The ML-estimated coefficient of thermal conductivity of KBr0.4I0.6 at room temperature is 1.38 W m⁻¹ K⁻¹.

The ML-estimated fundamental band gap of Y0.99Eu0.01PO4 at room temperature is 8.57 eV.

The ML-estimated rigidity modulus of ordered Si0.75Sn0.25S at room temperature is 29.2 GPa.

The ML-estimated fundamental band gap of ZnAl1.15Ga0.85O4 at room temperature is 5.67 eV.

The ML-estimated rigidity modulus of ZrBaCs2GeC at room temperature is 11.4 GPa.

The ML-estimated volume per atom of Pd7Hg3Cr2Ca4O20 at room temperature is 14.15 Å³.

The ML-estimated high-frequency dielectric constant of LiCr0.15Mn1.85O4 at room temperature is 4.87.

The ML-estimated ionization energy IE of CsK2As (space group Fm-3m) at room temperature is 1.92 eV.

The ML-estimated melting temperature T_m of Pt2Hf at room temperature is 2424 kelvin.

The ML-estimated coefficient of thermal conductivity of MoW3La2O12 at room temperature is 2.54 W m⁻¹ K⁻¹.

The ML-estimated highest Γ-point phonon frequency of tetragonal CsPb2Cl3.9Br1.1 (I4/mcm, No. 140) at room temperature is 180 cm⁻¹.

The ML-estimated coefficient of thermal conductivity of Ba6CdAg2Ge5S18 at room temperature is 0.68 W m⁻¹ K⁻¹.

The ML-estimated highest Γ-point phonon frequency of Eu2Si2O7 (europium pyrosilicate) at room temperature is 1082 cm⁻¹.

The ML-estimated fundamental band gap of rhombohedral CsSn2InS5.95O0.05 (R-3m, No. 166) at room temperature is 2.12 eV.

The ML-estimated Debye temperature θ_D of HfRh0.97Ir0.03 at room temperature is 220 kelvin.

The ML-estimated coefficient of thermal conductivity of CoPbGeO4 at room temperature is 1.65 W m⁻¹ K⁻¹.